Estimates, from a fitted model

For each compound: ML-estimated Debye temperature [kelvins]; ML-estimated enthalpy of formation ΔH_f [eV per atom]; ML-estimated heat conductivity [W m⁻¹ K⁻¹]
Sr0.7Ca0.3Fe2Se2O (Pmmn): 251 -1.34 1.6
Cu1.8S0.15Se0.85: 208 -0.18 0.9
Nd4Mn2Cd0.97Te0.2Si3.8: 288 -0.70 1.7
EuCuP2: 297 -0.86 6.5
Ca2ZnTeO6: 475 -2.37 2.6
NiPH4NO4: 482 -1.33 2.5
FePd6Au3: 241 -0.11 43
TiPd2Tl: 194 -0.43 7.3
TaSbS: 278 -0.67 7.0
SrPt2Bi2: 141 -0.62 15
Nd21S8: 214 -1.23 8.0
Cr4Ga2Te8: 204 -0.42 1.7
PrB2Pd2C: 376 -0.55 14
Tb5(SnSb)2: 225 -1.04 6.3
Mn2.66Co0.25Rh4.75B2 (P4/mbm): 366 -0.41 14
TaSe1.47Te0.53: 175 -0.78 5.3